Estimates, from a fitted model

Columns: ML-estimated Young's modulus E [gigapascals]; ML-estimated Debye temperature Θ_D [kelvins]; ML-estimated thermal conductivity [W/(m K)]; ML-estimated mean atomic volume [Å³]; ML-estimated enthalpy of formation [eV per atom]
Er2Hf2O7, 242 458 1.8 12.87 -3.85
Ni0.62Cu0.38, 187 413 120 11.19 -0.02
BaGd2Y2O7, 167 411 1.6 15.21 -3.73
K2Al0.5Sn0.5Se3, 23.0 170 0.62 30.7 -1.18
Ge0.9Ti0.1 (Fd-3m), 112 327 6.8 20.1 -0.08
F, 8.9 157 2.3 15.15 -0.22
V0.6Cr2.4Si, 323 656 20 12.03 -0.35
Hf0.14Ti0.86 (P63/mmc), 119 340 17 18.25 -0.03